{"compound": "tetragonal Pt4Zn intermetallic", "space_group": "I4/m, no. 87", "system": "(110) surface", "method": "ML-r²SCAN", "work function φ [eV]": 5.06}
{"compound": "monoclinic gold indium antimonide Au2InSb(011)", "space_group": "Pm, no. 6", "method": "ML-r²SCAN", "work function φ [eV]": 4.39}
{"compound": "rhombohedral lutetium zinc antimonide Lu2ZnSb(02-21)", "space_group": "R-3m, no. 166", "method": "ML-r²SCAN+rVV10", "work function φ [eV]": 3.75}
{"compound": "tetragonal molybdenum technetium antimonide Mo2TcSb(001)", "space_group": "P4_2/mmc, no. 131", "method": "ML-r²SCAN+rVV10", "work function φ [eV]": 4.32}
{"compound": "tetragonal yttrium nickel copper germanide Y2NiCu3Ge4(112)", "space_group": "P-4m2, no. 115", "method": "ML-r²SCAN", "work function φ [eV]": 4.24}
{"compound": "triclinic thallium copper scandium sulfide Tl5Cu4Sc10S20(001)", "space_group": "P-1, no. 2", "method": "ML-r²SCAN+rVV10", "work function φ [eV]": 5.12}
{"compound": "Hf9AlSi4", "space_group": "Fmmm", "system": "(001) surface", "method": "ML-r²SCAN", "work function φ [eV]": 4.00}
{"compound": "cubic Ti3PO(111)", "space_group": "Pm-3m, no. 221", "method": "ML-r²SCAN+rVV10", "work function φ [eV]": 4.25}
{"compound": "cubic PtNb intermetallic", "space_group": "Fd-3m, no. 227", "system": "(311) surface", "method": "ML-r²SCAN", "work function φ [eV]": 4.22}
{"compound": "rhombohedral zirconium tantalum carbide ZrTa2C2(10-14)", "space_group": "R-3m, no. 166", "method": "ML-r²SCAN", "work function φ [eV]": 3.84}
{"compound": "W2Au", "space_group": "Pbcn", "system": "(102) surface", "method": "ML-PBEsol", "work function φ [eV]": 4.75}
{"compound": "orthorhombic TiSeN2(111)", "space_group": "Pmmn, no. 59", "method": "ML-r²SCAN", "work function φ [eV]": 5.14}